{"formula": "Al3Pd2Ti", "sg": "P4/mmm", "xc": "ML-DFT (r2SCAN)", "E_form [eV per atom]": -0.7}
{"formula": "Cr2Y6S3", "sg": "C2/m", "xc": "ML-DFT (r2SCAN)", "E_form [eV per atom]": -1.1}
{"formula": "TaAuAg2Te4", "sg": "P212121", "xc": "ML-r²SCAN+rVV10", "E_form [eV per atom]": -0.2}
{"formula": "Sr3PH2F", "sg": "P-6m2", "xc": "ML-DFT (r2SCAN)", "E_form [eV per atom]": -1.6}
{"formula": "Zn5Cu12PbGe6Se24", "sg": "C2", "xc": "ML-DFT (r2SCAN)", "E_form [eV per atom]": -0.4}
{"formula": "AlWGa2", "sg": "P4/mmm", "xc": "ML-DFT (r2SCAN)", "E_form [eV per atom]": 0.1}
{"formula": "Nb3RbS2O14", "sg": "R-3m", "xc": "ML-hybrid DFT (HSE06)", "E_form [eV per atom]": -2.2}
{"formula": "Cs3Mg2H7", "sg": "I4/mmm", "xc": "ML-DFT (r2SCAN)", "E_form [eV per atom]": -0.3}
{"formula": "Au6Zn4Al7Zr4", "sg": "Pbcm", "xc": "ML-DFT (r2SCAN)", "E_form [eV per atom]": -0.5}
{"formula": "BaLiAgSrO4", "sg": "I-4", "xc": "ML-DFT (r2SCAN)", "E_form [eV per atom]": -1.9}
{"formula": "SnMgTe2", "sg": "P4/mmm", "xc": "ML-DFT (r2SCAN)", "E_form [eV per atom]": -0.6}
{"formula": "Hg3Bi4H2", "sg": "C2/c", "xc": "ML-DFT (r2SCAN)", "E_form [eV per atom]": 0.1}